At the ML-DFT-HSE06 level, MgSr3Na4O12 (#2) shows a predicted band gap of 4.7 eV.
According to ML-DFT-HSE06, Pd3Sr2P4 (#109) has a predicted band gap of 0.0 eV.
At the ML-DFT-HSE06 level, Co3Zr4Al (#194) shows a predicted band gap of 0.0 eV.
According to ML-DFT-HSE06, BiSnBa2Sb (#59) has a predicted band gap of 0.0 eV.
At the ML-DD-RSH-CAM with spin-orbit coupling level, GaTeCl (P213) shows a predicted band gap of 3.6 eV.
According to ML-evGW0, magnesium metasilicate (#148) has a predicted band gap of 10.1 eV.
According to ML-HSE06 with spin-orbit coupling, ScLiOCl2 (#62) has a predicted band gap of 5.8 eV.
At the ML-DFT-HSE06 level, WCs2Br2Cl4 (#4) shows a predicted band gap of 1.4 eV.
According to ML-DFT-HSE06, Mg3Ba2O5 (#166) has a predicted band gap of 3.7 eV.
According to ML-DFT-HSE06, CdCaSrAsP (#36) has a predicted band gap of 1.6 eV.
According to ML-DFT-HSE06, Ir5NiS8 (#216) has a predicted band gap of 0.0 eV.
According to ML-DFT-HSE06, Al2CO5 (Pnma) has a predicted band gap of 6.9 eV.